Please note that all values here are machine-learned estimates of the indicated method's results, not actual calculations or measurements. Some random noise has been added.

Checked the ML-predicted r2SCAN segregation energy (minimum dopant energy over interface sites minus its energy within the semiconductor) for Ga on the Si sublattice at the buried interface of Hf5Ge3-covered Si(111) (remark: an idealized interface) and got about -0.9 eV.
Evaluating the best-site segregation energy for a single Ru interstitial where Ag3Sn meets Si(001) (remark: an idealized interface) with ML-predicted r2SCAN gives -1.46 eV.
The short answer is that the ML-predicted r2SCAN segregation energy per atom (most stable interface position minus a position inside the semiconductor) for an interstitial Cl atom at the interface of Si(110) with an overlayer of ZrSi (remark: an idealized interface) is -2.9 eV.
[ML-predicted r2SCAN] The segregation energy for an extra Fe atom between lattice sites placed at the HfZn2-on-Si(001) interface (remark: an idealized interface) is about -2.5 eV.
The segregation energy per atom (most stable interface position minus a position inside the semiconductor) that ML-predicted r2SCAN assigns to a single Ga atom replacing Si placed at the IrGe-on-Si(111) interface (remark: an idealized interface) is -0.2 eV.
